formula, functional, remark, result
Pbca ZnAs(001) on Pca21 ZrO2(110), ML-r2SCAN+rVV10 with HSE06 band edges, -, valence band step from ZrO2 to ZnAs 3.55 eV
a-ZrO2 with an Al3W overlayer, ML-r²SCAN, a learned potential made the glass, unrelaxed W_ad 1.97 J m-2